Within ML-r2SCAN on a learned potential's paths, Sr diffusion via vacancies in SrNb4O11 (P6322) (ion charge: 2, path: the easiest) is found to have a migration barrier of 2.2 eV.